Surrogate-model predictions

surrogate HSE06 predicts that the Sr_Zr-Oᵢ complex in monoclinic ZrO₂ (remark: shallow levels aren't counted) has a transition level above valence band (0/-2) of 1.72 eV.
ML-estimated HSE06 gives Be on Hf's site next to Fe on Hf's site in HfO2 [Pca21] (remark: shallow levels aren't counted) a transition level above valence band (+1/0) of 0.87 eV.